Surrogate-model predictions

{"formula": "Hf0.5Zr0.5O2 in hafnia's polar orthorhombic form, with Hf and Zr in alternate (001) planes", "case": "O on Hf's site next to interstitial K", "xc": "estimated HSE06", "remark": "shallow levels aren't counted", "transition level above valence band (+2/+1) [eV]": 1.24}
{"formula": "o-HfO2", "sg": "Pca21", "case": "C on O's site next to interstitial Na", "xc": "estimated HSE06", "remark": "shallow levels aren't counted", "ε(+7/+5) above the valence band maximum [eV]": 2.14}
{"formula": "wurtzite AlN", "case": "Y_Al-C_i complex", "xc": "estimated HSE06", "remark": "shallow levels aren't counted", "transition level above valence band (+4/+2) [eV]": 0.74}
{"formula": "bixbyite In2O3", "case": "arsenic on the oxygen site paired with hafnium in place of one indium atom", "xc": "surrogate HSE06", "remark": "shallow levels aren't counted", "transition level above valence band (+4/+2) [eV]": 1.17}